Rough figures, taken from calculations and perturbed at random

[approximate HSE06] alpha-GaN, one Be atom in place of a host Ga atom adjacent to Li substituting for Ga (remark: the host may rearrange around Be_Ga–Li_Ga(+1)): binding energy of the pair in charge state +1 = 1.11 eV
[approximate HSE06] rutile SnO2, N-on-O substitution paired with In at a site normally held by Sn at nearest-neighbour distance (remark: In_Sn–N_O(+4) may not be converged): transition level above valence band (+4/+3) = 1.28 eV
[approximate HSE06] bixbyite Sc2O3, nearest-neighbour configuration of the Zr-on-Sc substitution and one Mg atom in place of a host Sc atom: binding energy for Mg_Sc(-1) + Zr_Sc(+1) → Mg_Sc–Zr_Sc(0) = 0.32 eV
[approximate HSE06] SiGe, ordered as zinc blende (the real alloy is random), Sn on the Ge sublattice directly beside interstitial F: ε(+1/-1) referenced to the valence band edge = 0.25 eV
[approximate r2SCAN] rutile TiO2, +4 state of Hf(i) (remark: In r2SCAN a form with the displaced host atom further from the guest, or the host further rearranged, lies up to 0.6 eV below the lowest compact form): migration enthalpy (along [0 0 1]) = 1.31 eV
[approximate HSE06] hexagonal La2O3 [P-3m1], N_O-Si_La pair: CBM-referenced depth of ε(+3/+2) = 3.29 eV
[approximate HSE06] wurtzite AlN, 1NN complex of Si on the Al sublattice with the V_Al defect (remark: v_Al can rearrange into a lower defect): binding energy (attraction positive) for Si_Al(+1) + v_Al(-3) → Si_Al–v_Al(-2) = 1.71 eV
[approximate HSE06] alpha-quartz SiO2 [P3221], nearest-neighbour pair of one K atom in an interstitial position and a single Zr atom replacing Si: charge-conserving binding energy for Zr_Si(0) + K_i(+1) → Zr_Si–K_i(+1) = 0.11 eV
[approximate HSE06] zinc-blende ZnTe, -1 state of mobile interstitial Br: hopping barrier for long-range diffusion (in all three dimensions) = 0.48 eV
[approximate HSE06] monoclinic HfO2, 1NN complex of the O vacancy with an interstitial H atom (remark: the atom fills the vacancy): +1/-1 ionization level above the VBM = 5.38 eV
[approximate r2SCAN] WS2 [P63/mmc], N migration by the interstitial mechanism, bulk 2H, charge 0, unpaired electrons: 1: migration energy (within the (0 0 1) plane) = 2.93 eV
[approximate HSE06] diamond cubic Si [Fd-3m], Sb_Si-F_i pair: binding energy of the 0 complex = 1.3 eV
[approximate r2SCAN] BN [P63/mmc], As migration by the vacancy mechanism, hexagonal, on N's site, paired with a vacancy of N, charge +1: migration barrier (within the (0 0 1) plane) = 4.63 eV
[approximate HSE06] β-Si3N4 [P63/m], first-neighbour pair formed by a single B atom replacing Si and Al occupying one Si site: complex binding energy for total charge -2 = -0.54 eV
[approximate HSE06] α-Al2O3, nearest-neighbour pair of an empty Al lattice site and the O monovacancy: E(0/-1) − E_VBM = 2.28 eV
[approximate HSE06] GeO2 [P42/mnm], interstitial F atoms in charge state -1, rutile: migration barrier (along [0 0 1]) = 0.11 eV
[approximate HSE06] crystalline InGaZnO4, with Ga and Zn ordered in rows, nearest-neighbour pair of the Si_Ga substitutional defect and the O interstitial: transition level below conduction band (+1/-1) = 1.09 eV
[approximate HSE06] HfZrO4 [Pc], Sc-on-Hf substitution in the first coordination shell of substitutional La on the Zr site, an ordered alloy (remark: the host may rearrange around La_Zr–Sc_Hf(+1)): energy of the +1/0 transition above the valence band top = 0.62 eV
[approximate HSE06] hafnon, HfSiO4, complex of a vacant Hf site and the O vacancy (remark: the host may rearrange around v_Hf–v_O(+2)): +2/0 level relative to the VBM = 1.51 eV
[approximate r2SCAN] TaN, Ni_Ta bound to a nearest-neighbour Ta vacancy, WC-type: migration enthalpy (within the (0 0 1) plane) = 2.33 eV
[approximate HSE06] zinc-blende InP, one S atom in place of a host P atom and a vacancy on the P sublattice on neighbouring sites (remark: the host may rearrange around S_P–v_P(0)): binding energy (positive if they attract) (between neutral defects) = 0.31 eV
[approximate HSE06] C-type Y2O3, F_O-N_O pair: energy released by the reaction F_O(+1) + N_O(0) → F_O–N_O(+1) = 0.12 eV
[approximate HSE06] bixbyite In2O3 [Ia-3], substitutional C on the O site next to one F atom in place of a host O atom: fixed-charge binding energy for C_O(+2) + F_O(+1) + 2 e⁻ → C_O–F_O(+1) = -0.03 eV
[approximate r2SCAN] NiSi [Pnma], As on Si moving with a neighbouring V_Si, orthorhombic: migration enthalpy (along [0 1 0]) = 1.44 eV